# Estimates from a network trained on simulations for possibly hypothetical materials

Calculations on CsKNa4Be2O5 (I4122) (at 300 K) with ML-DFT (r2SCAN) yield a percentage contribution of tunneling to thermal conductivity of 15.9.
Calculations on trigonal RbCoMgCl6 (P312, #149) with ML-r²SCAN+U+rVV10 yield an energy separation to the next conduction band of the same spin of 0.02 eV.
Calculations on cubic ZrPdCu4 (F-43m, #216) with ML-DFT (r2SCAN) yield an elastic modulus of 184 GPa.
With ML-DFT (r2SCAN), we obtain for SrV2O5 (I4/mmm) a cell volume per atom of 12.9 Å^3/atom.
Calculations on tetragonal Ti3Al10Ga7Fe7Ni9 (P4/mmm, #123) with ML-DFT (r2SCAN) yield a net magnetization of 0.001 μB per atom.
With ML-DFT (r2SCAN), we obtain for tetragonal TiNiGe2Sb2 (P4mm, #99) a R at λ = 450 nm of 56.9 %.
Calculations on monoclinic PdCu2Sb2 (P2_1/m, #11) with ML-DFT (r2SCAN) yield a solar absorptance of an opaque sample of 31.4 %.
Calculations on monoclinic NaVO3 (Cm, #8) (at 300 K) with ML-DFT (r2SCAN) yield a phonon frequency below which 50% of the heat is carried of 120 cm-1.
Calculations on a germanium monovacancy in orthorhombic Ca4MgGe2N6 (Fddd, #70) with ML-hybrid DFT (HSE06) (remark: further charges may be stable) yield a donor ionization energy (+1/0) of 1.64 eV.
With ML-DFT (r2SCAN), we obtain for rhombohedral Ba3Zn19Ge3Au7 (R-3m, #166) a R at λ = 633 nm of 65.1 %.
With ML-r²SCAN shifted to the HSE06 gap, we obtain for monoclinic SrSc2F8 (C2, #5) a direct absorption edge (α = 10 μm⁻¹) of 9.24 eV.
Calculations on hexagonal Rb2ZrGe3O9 (P6_3/m, #176) with ML-r²SCAN + SOC yield a r2SCAN+SOC band gap of 4.54 eV.
Calculations on monoclinic Sr2Pd(SO4)2 (C2/m, #12) with ML-DFT (r2SCAN) yield a highest polar LO phonon frequency of 1200 cm-1.
Calculations on monoclinic Sc8SbSi7O28 (Cm, #8) with ML-DFT (r2SCAN) yield a Fröhlich α (electrons) of 5.7.
Calculations on Re2CoIr (Cm) with ML-DFT (r2SCAN) yield a colour parameter L* of 82.4.
Calculations on monoclinic K3Cu3Nb2Se8 (C2/c, #15) with ML-r²SCAN + SOC yield a r2SCAN+SOC band gap of 1.75 eV.
With ML-r²SCAN+rVV10 with HSE06 band edges, we obtain for R-3m Sr3P2O8(0001) on Fm-3m CaTe(100) an Ec(Sr3P2O8) - Ec(CaTe) of 2.46 eV.
Calculations on rhombohedral Cd3In2S6 (R3, #146) with ML-r²SCAN+rVV10 yield an estimated SOC-corrected minimum direct gap of 1.59 eV.
Calculations on orthorhombic Ge4LaIn2 (Cmmm, #65) with ML-DFT (r2SCAN) yield a wavelength of the dip in reflectivity of 488 nm.
With ML-r²SCANh, we obtain for orthorhombic AgNb3O6(TeO3)2 (Pbcm, #57) an estimated Eg^SOC of 3.12 eV.
With ML-DFT (r2SCAN), we obtain for Sr3Ge4Rh2 (C2/m) a largest principal plasma frequency of 3.70 eV.
Calculations on orthorhombic KZn6Cd3NiPdF23 (Imma, #74) with ML-DFT (r2SCAN) yield an electron DOS mass mde of 5.6 mₑ.
With ML-DFT (r2SCAN), we obtain for tetragonal Ti4Cr3Ni14Ru2Pt (P4/mmm, #123) a transport spin polarization of 0 %.
Calculations on tetragonal MnTe2Br8 (I4_1/a, #88) with ML-r²SCAN+U+rVV10 shifted to the HSE06 gap yield an ideal PCE at 0.5 μm absorber thickness (direct transitions only) of 9.9 %.